- As₃₂Ba₃Pr₈Th₂₁ in I-42m: ML-r2SCAN sunlight absorbed by an opaque piece 61.1 %
- Ag₂NSr₃ in Cmmm: ML-r2SCAN sunlight absorbed by an opaque piece 53.5 %
- Ni₄RuS₄ in I-42m: ML-r2SCAN sunlight absorbed by an opaque piece 41.0 %
- In₃Sr₅ in P6₃/mcm: ML-r2SCAN sunlight absorbed by an opaque piece 42.0 %
- CuPZr in P4/nmm: ML-r2SCAN sunlight absorbed by an opaque piece 47.3 %
- Pd₂Y₃ in R-3: ML-r2SCAN sunlight absorbed by an opaque piece 41.4 %
- YAl2Ga7Au6 in Pmmm: ML-r2SCAN sunlight absorbed by an opaque piece 30.9 %
- Al₅IrKZr in Imm2: ML-r2SCAN sunlight absorbed by an opaque piece 45.1 %
- Sr2YbAgIr in P3m1: ML-r2SCAN sunlight absorbed by an opaque piece 45.7 %
- Cu₂NiPt in I4/mmm: ML-r2SCAN sunlight absorbed by an opaque piece 32.1 %
- SmMn6Sn6 in Fddd: ML-r2SCAN sunlight absorbed by an opaque piece 40.9 %
- CuInPd₂ in I4/mmm: ML-r2SCAN sunlight absorbed by an opaque piece 32.7 %
- Al₉Ru₁₆Ta₇ in P4/mmm: ML-r2SCAN sunlight absorbed by an opaque piece 49.7 %
- AlCu₂Ra₂Ru₃ in P-6m2: ML-r2SCAN sunlight absorbed by an opaque piece 45.1 %
- Al₃Ir₄Rh₆Sc₉Zn₂ in Pmm2: ML-r2SCAN sunlight absorbed by an opaque piece 42.9 %
- BaCa₂Pd₄ in Immm: ML-r2SCAN sunlight absorbed by an opaque piece 51.0 %